Surrogate-model predictions for known or invented materials (not first-principles results).

ML-r2SCAN+rVV10 with HSE06 band edges run on film of TiAl(101) on rock salt-structured LiF(001) finished: barrier height Φ_Bn = 5.19 eV